Estimates, from a fitted model

Each compound, then its ML-estimated bulk modulus [GPa]
Mn2FeO5 is 160
Ir2N is 340
Sc5N4 is 180
EuBi2 is 43
Mg2FeF6 (No. 225) is 100
Ba3Ca3Sn3O8 is 62
Y2PbSi is 76
SrCo4As12 is 120
RbCd2Br5 (No. 140) is 15
Hg0.9Cu0.1Se is 50
strontium hafnium selenide is 62
Na3SrCrF8 is 51
Fe0.19Mg1.81SiO4 is 140
Fe3P0.62S0.38 is 150
CaYCuAsF4 is 77
Ba2BTe is 25
ScPtP is 170
Ru3Ga is 250
EuFe is 33
Mo5SnB2 is 250
AlZn4In is 71
PdNiO2 is 180
Hg3S1.7I0.3F2 is 42